A fitted model's guesses for known or invented materials.

[ML-DFT (r2SCAN)] YPtGa3 [I4mm]: modulus of rigidity (G) = 35.0 GPa
[ML-hybrid DFT (HSE06)] Al2 O4 Zn1 [Fd-3m], C at the O position (remark: further charges may be stable): donor level (0/+) above Ev = 2.54 eV
[ML-DFT (r2SCAN)] a-Al2O3 with a crystalline Os3Ru overlayer, with 4.5 O/nm² at the interface (remark: a learned potential made the glass): unrelaxed work of adhesion = 1.42 J m⁻²
[ML-DFT (r2SCAN)] Hf5In2CN2 [Pm]: heat of formation = -1.09 eV per atom
[ML-r²SCAN with HSE06 band edges] F2 Ge2 Ho3 Li1 O8 [C2/c], Er at the Ho position, in the growth limit that most favours this defect (remark: further charges may be stable): defect formation energy E^f for a mid-gap Fermi level = -0.02 eV
[ML-DFT (r2SCAN)] Cd1 La1 Li1 O6 Te1 [R3]: electronic dielectric permittivity εel (r2SCAN meta-GGA) = 4.01
[ML-r²SCAN+rVV10] trigonal Ag2F(01-11) on a tetragonal XeF2(101) substrate (remark: this method failed a lab check): work of interfacial separation = 0.66 J m⁻²
[ML-r²SCAN+U] Ga2 Ni1 O6 Th1 [R-3], neutral O vacancy, O-rich regime: formation energy = 5.35 eV
[ML-DFT (r2SCAN)] Fe1 Os1 Y1(021) surface [Pnma]: WF = 3.18 eV
[ML-HSE06 + spin-orbit coupling] Al0.6875Ga0.3125P0.8125Sb0.1875/MgS, (110) orientation, at the in-plane lattice constant of Ge (remark: this method failed a lab check): conduction band lineup (MgS measured from Al0.6875Ga0.3125P0.8125Sb0.1875) = 0.34 eV
[ML-DFT (r2SCAN)] As1 B2 Ga1 K1 Nb1 O10 [Pna2_1]: hole mass = 11.0 m_e
[ML-r²SCAN and r²SCAN+rVV10] Bi2 Cu2 P2 S12 Ti1 [R-3m]: static dielectric constant = 20.4